Estimated by a model fitted to DFT

YOF in R-3m, C migration by the interstitial mechanism, rhombohedral, charge +2
functional: ML-predicted HSE06
activation energy for migration: 1.24 eV

rhombohedral perovskite LaAlO3, complex of a single C atom replacing Al and Li substituting for Al at nearest-neighbour separation
functional: ML-HSE06
complex binding energy for total charge +4: 0.33 eV

cubic Y2O3, Li on Y's site next to Sc on Y's site
functional: ML-estimated HSE06
pair binding energy (Li_Y(+1) + Sc_Y(0) → Li_Y–Sc_Y(+1)): 0.49 eV

beta-Ga2O3, one Mg atom in place of a host Ga atom paired with the Mo-on-Ga substitution at nearest-neighbour distance
functional: estimated HSE06
binding energy for all-neutral constituents: 2.84 eV

cubic BN, substitutional Ga on the N site and a single Ta atom replacing B side by side
functional: surrogate HSE06
remark: shallow levels aren't counted
-1/-2 charge-state transition energy above the VBM: 5.46 eV

SiC in F-43m, F_Si–V_Si complex [-1], 3C
functional: surrogate r2SCAN
kinetic barrier to long-range diffusion: 5.8 eV

α-quartz SiO2 in P3221, Hf on the Si sublattice and Cu on the Si sublattice on neighbouring sites
functional: estimated HSE06
binding energy (Fermi level at mid-gap): 0.48 eV

AlAs in F-43m, Ga migration by the interstitial mechanism, zinc-blende, charge -1
functional: surrogate r2SCAN
hopping barrier for long-range diffusion: 1.08 eV

wurtzite GaN, 1NN complex of Re substituting for Ga with Fe on the Ga sublattice
functional: ML-HSE06
binding energy in the neutral charge state: 0.61 eV

monoclinic ZrO2, single Ba atom replacing Zr as a nearest neighbour of substitutional N on the O site
functional: ML-predicted HSE06
remark: shallow levels aren't counted
thermodynamic charge transition level (-1/-3) from the valence band: 2.87 eV

MoS2, +2 state of interstitially diffusing W, bulk 2H
functional: ML-predicted HSE06
energy barrier for diffusion (excluding formation): 1.52 eV

rutile SnO2, one Be atom in place of a host Sn atom directly beside As substituting for O
functional: ML-predicted HSE06
binding energy (attraction positive) for As_O(+3) + Be_Sn(-2) → As_O–Be_Sn(+1): 4.59 eV

polar orthorhombic HfO2, Lu-on-Hf substitution and a single C atom replacing Hf side by side
functional: surrogate HSE06
remark: shallow levels aren't counted
E(+1/0) − E_VBM: 1.05 eV

wurtzite AlN in P63mc, Nb on Al's site next to P on N's site
functional: ML-estimated HSE06
remark: shallow levels aren't counted
transition level above valence band (0/-1): 5.16 eV

zinc-blende GaAs, nearest-neighbor pair of fluorine at an arsenic site and aluminum substituting for gallium
functional: ML-HSE06
binding energy with pair and constituents neutral: 0.57 eV

rhombohedral LiTaO3, Au_int^+3
functional: ML-predicted HSE06
migration energy: 2.24 eV

hafnon, HfSiO4, fluorine on the oxygen site beside arsenic substituting for silicon
functional: ML-estimated HSE06
binding energy (Fermi level at mid-gap): -0.08 eV

rutile GeO2, carbon substituting for oxygen next to scandium substituting for germanium
functional: estimated HSE06
remark: shallow levels aren't counted
location of ε(-2/-3) above the valence band edge: 3.59 eV

α-SnO in P4/nmm, Na replacing a Sn atom paired with substitutional Te on the O sublattice
functional: estimated HSE06
remark: shallow levels aren't counted
ε(0/-1) above the valence band maximum: 0.37 eV

Sc2O3 in Ia-3, interstitially diffusing Hf in charge state +2, bixbyite
functional: ML-predicted HSE06
activation energy for migration: 2.16 eV

orthorhombic Si2N2O, Cd atom occupying a Si site paired with Zn replacing a Si atom
functional: ML-predicted HSE06
binding energy (positive if they attract) (Cd_Si(-2) + Zn_Si(-2) → Cd_Si–Zn_Si(-4)): -2.14 eV

zinc-blende GaP, Sn on Ga's site next to interstitial F
functional: ML-HSE06
binding energy (positive if they attract) (Sn_Ga(+1) + F_i(-1) → Sn_Ga–F_i(0)): 0.5 eV

bixbyite In2O3, nearest-neighbour configuration of Re on the In sublattice and the Mo-on-In substitution
functional: estimated HSE06
remark: shallow levels aren't counted
transition level below conduction band (+4/+3): 1.21 eV

silicon, Ga at a Si site beside Be on the Si site
functional: ML-predicted HSE06
association energy for Be_Si(-2) + Ga_Si(-1) → Be_Si–Ga_Si(-3): -1.13 eV

zinc-blende SiGe, single Ba atom replacing Si paired with a single H atom replacing Si at nearest-neighbour distance, an ordered alloy
functional: surrogate HSE06
binding energy (positive if they attract) (Ba_Si(0) + H_Si(-1) → Ba_Si–H_Si(-1)): 1.86 eV

β-Si3N4 in P63/m, single K interstitial next to S substituting for N
functional: estimated HSE06
remark: shallow levels aren't counted
ε(+2/0) referenced to the valence band edge: 3.62 eV

hexagonal La2O3, Lu(i)(+1)
functional: ML-estimated r2SCAN
hopping barrier for long-range diffusion: 1.4 eV

zinc-blende InP in F-43m, Be-on-In substitution immediately neighbouring substitutional F on the P site
functional: ML-HSE06
binding energy (positive if they attract) (Be_In(-1) + F_P(0) → Be_In–F_P(-1)): 0.59 eV

Hf0.5Zr0.5O2 in hafnia's polar orthorhombic form, with Hf and Zr in alternate (001) planes, Cu at a site normally held by Zr and one K atom in an interstitial position side by side
functional: surrogate HSE06
stabilization energy of the pair in Cu_Zr(-2) + K_i(+1) → Cu_Zr–K_i(-1): 1.15 eV

ZnO in P63mc, interstitial Ba atoms carrying total charge +2, wurtzite
functional: ML-estimated r2SCAN
migration barrier: 0.73 eV

Au, interstitial F atom, fcc
functional: surrogate r2SCAN
activation energy for migration: 0.31 eV

Ge in Fd-3m, migration of interstitial Cr, diamond-cubic, charge +3
functional: ML-HSE06
migration barrier: 1.01 eV